Surrogate-model predictions

the Ru2Si(001) (Pnma)/YH2(111) (Fm-3m) interface was studied in ML-r2SCAN+rVV10, where its work per unit area to separate the interface into two free surfaces equals 2.48 J/m2.
Within ML-r2SCAN+rVV10, the ZrO2(110) (Fm-3m)/ZrS3(001) (P2_1/m) interface is found to have a work per unit area to separate the interface into two free surfaces of 0.63 J/m2.
Within ML-r2SCAN+rVV10, the Pt6Si5(001) (P2_1/m)/SrMg2Sb2(0001) (P-3m1) interface (remark: this method failed a lab check: work of separation) is found to have a work per unit area to separate the interface into two free surfaces of 1.66 J/m2.
Within ML-r2SCAN+rVV10, Li(110) on Ga-ended Ti2GaC(0001) (211 MAX structure) (remark: this method has passed no lab check, and failed one on pairs that react) is found to have a reversible work per unit area to separate the interface into two free surfaces of 2.04 J/m2.
Within ML-r2SCAN+rVV10, the Rh(111) (Fm-3m)/Cs2PbCl6(111) (Fm-3m) interface (remark: this method failed a lab check: work of separation) is found to have a work per unit area to separate the interface into two free surfaces of 1.6 J/m2.
Within ML-r2SCAN+rVV10, the Au(110) (Fm-3m)/TaRu(110) (P4/mmm) interface is found to have a work per unit area to separate the interface into two free surfaces of 3.48 J/m2.
the Ir(111) (Fm-3m)/ZrNi3(0001) (P6_3/mmc) interface was studied in ML-r2SCAN+rVV10, where its work per unit area to separate the interface into two free surfaces equals 5.46 J/m2.
Within ML-r2SCAN+rVV10, the TaB(111) (Cmcm)/Co(111) (Fm-3m) interface is found to have a work per unit area to separate the interface into two free surfaces of 4.65 J/m2.